Estimates, from a fitted model

The ML-estimated forbidden gap associated with KCo2I3O13 is 2.02 electron volts.
The ML-estimated forbidden gap associated with Al0.77In0.23Sb0.23As0.77 is 1.33 electron volts.
The ML-estimated forbidden gap associated with Cc Na0.3K0.7AsS2 is 1.58 electron volts.
The ML-estimated forbidden gap associated with CsH3(SO3)2 is 6.25 electron volts.
The ML-estimated forbidden gap associated with Zn0.84Sb0.16O is 3.79 electron volts.
The ML-estimated forbidden gap associated with N0.1Sb0.9ClF8 is 4.23 electron volts.
The ML-estimated forbidden gap associated with Mn2.94Fe0.06B2O6 is 4.58 electron volts.
The ML-estimated forbidden gap associated with Cu1.544Ag0.386Cd0.98Si1.03S4 is 2.57 electron volts.
The ML-estimated forbidden gap associated with Na1.5Ag0.5Ge2Se5 is 2.35 electron volts.
The ML-estimated forbidden gap associated with Sr2Mg0.96Cd0.04P2 is 1.75 electron volts.
The ML-estimated forbidden gap associated with CsBa2Te4SnCl is 1.62 electron volts.
The ML-estimated forbidden gap associated with Pna2_1 HoBS3 is 2.87 electron volts.
The ML-estimated forbidden gap associated with Ge0.99Co0.01O2 is 1.39 electron volts.
The ML-estimated forbidden gap associated with Cs0.83Ni0.344Fe1.376S2 is 0.86 electron volts.
The ML-estimated forbidden gap associated with Bi5Ni2Te12 is 0.10 electron volts.
The ML-estimated forbidden gap associated with rubidium tetrabromopalladate(II) (Rb2PdBr4) is 1.73 electron volts.